Machine-learning estimates, not calculations

[surrogate r2SCAN+rVV10] RbDyS2 (0001)/K2PdCl4 (100) stack: work of separation W_sep = 0.74 J/m^2
[surrogate r2SCAN+rVV10] Rb2O (100)/NaHF2 (01-12) stack: work of separation W_sep = 0.22 J/m^2
[surrogate r2SCAN+rVV10] Mo (100)/TaB (001) stack: work of separation W_sep = 5.69 J/m^2
[surrogate r2SCAN+rVV10] NbTe4 (110)/WSi2 (001) stack: work of separation W_sep = 1.02 J/m^2
[surrogate r2SCAN+rVV10] Al (100)/BiNbO4 (010) stack (remark: this method failed a lab check: work of separation): work of separation W_sep = 0.39 J/m^2
[surrogate r2SCAN+rVV10] P63/mcm Hf5Si3(10-10) on Fm-3m Ir(100): work of separation W_sep = 6.4 J/m^2
[surrogate r2SCAN+rVV10] Nb (110)/Cr5B3 (001) stack: work of separation W_sep = 5.34 J/m^2
[surrogate r2SCAN+rVV10] Pnnm CrB4(101) on I41/a SrWO4(001) (remark: this method failed a lab check: work of separation): work of separation W_sep = 1.03 J/m^2
[surrogate r2SCAN+rVV10] Cmcm SrSn(111) on Im-3m Mo(100): work of separation W_sep = 2.44 J/m^2
[surrogate r2SCAN+rVV10] Al3Sc (111) bonded to V2O5 (001) (shcherbinaite type) (remark: this method failed a lab check: a work of adhesion's change between two substrates): work of separation W_sep = 2.67 J/m^2
[surrogate r2SCAN+rVV10] P63/mmc Ta2GaC(0001) on P-3m1 Ta2C(0001): work of separation W_sep = 6.72 J/m^2
[surrogate r2SCAN+rVV10] Pm-3m PdCu3(111) on Pnnm FeAs2(001) (remark: this method failed a lab check: work of separation): work of separation W_sep = 2.53 J/m^2
[surrogate r2SCAN+rVV10] NdCd (100)/Ti6Ge5 (010) stack: work of separation W_sep = 2.69 J/m^2
[surrogate r2SCAN+rVV10] Na (110) bonded to Ti5Si3 (10−10) (Mn5Si3 type) (remark: this method has passed no lab check, and failed one on pairs that react): work of separation W_sep = 1.25 J/m^2
[surrogate r2SCAN+rVV10] NbB (010)/hexagonal NbN (10-10) stack: work of separation W_sep = 3.94 J/m^2
[surrogate r2SCAN+rVV10] tetragonal MoO2 (001)/Bi2Se3 (0001) stack (remark: this method failed a lab check: work of separation): work of separation W_sep = 0.75 J/m^2
[surrogate r2SCAN+rVV10] Cu2GeS3 (010)/LiB3O5 (100) stack: work of separation W_sep = 0.76 J/m^2
[surrogate r2SCAN+rVV10] NbP (001)/PdGa (110) stack: work of separation W_sep = 3.5 J/m^2
[surrogate r2SCAN+rVV10] Nb (110)/Ta2N (10-10) stack: work of separation W_sep = 4.3 J/m^2
[surrogate r2SCAN+rVV10] Cr3C2 (100)/SrZnF4 (001) stack (remark: this method failed a lab check: work of separation): work of separation W_sep = 1.41 J/m^2
[surrogate r2SCAN+rVV10] Au (111)/NiSi (111) stack: work of separation W_sep = 2.55 J/m^2
[surrogate r2SCAN+rVV10] Fe (110)/TiGe2 (010) stack: work of separation W_sep = 3.28 J/m^2
[surrogate r2SCAN+rVV10] Ag (110)/Sc2O2S (0001) stack (remark: this method failed a lab check: work of separation): work of separation W_sep = 0.66 J/m^2
[surrogate r2SCAN+rVV10] La (001) bonded to LiYF4 (101) (scheelite type) (remark: this method failed a lab check: a work of adhesion's change between two substrates): work of separation W_sep = 0.51 J/m^2
[surrogate r2SCAN+rVV10] orthorhombic BaTiO3 (100)/SnO (001) stack: work of separation W_sep = 0.45 J/m^2
[surrogate r2SCAN+rVV10] Rh (001) bonded to MgWO4 (−111) (wolframite type) (remark: this method failed a lab check: a work of adhesion's change between two substrates): work of separation W_sep = 1.26 J/m^2
[surrogate r2SCAN+rVV10] fcc Co (100)/HoRh (110) stack: work of separation W_sep = 3.44 J/m^2
[surrogate r2SCAN+rVV10] Cs2ZrCl6 (110)/Ag2O3 (010) stack: work of separation W_sep = 0.56 J/m^2
[surrogate r2SCAN+rVV10] Ca (100)/CaI2 (0001) stack (remark: this method failed a lab check: work of separation): work of separation W_sep = 0.18 J/m^2
[surrogate r2SCAN+rVV10] Tc (0001)/CaMg2As2 (0001) stack (remark: this method failed a lab check: work of separation): work of separation W_sep = 1.81 J/m^2
[surrogate r2SCAN+rVV10] ZrTe2 (0001)/As2Te3 (100) stack (remark: this method failed a lab check: work of separation): work of separation W_sep = 0.22 J/m^2
[surrogate r2SCAN+rVV10] P63/mmc Nb2AlC(0001) on Fm-3m TbAs(100): work of separation W_sep = 2.59 J/m^2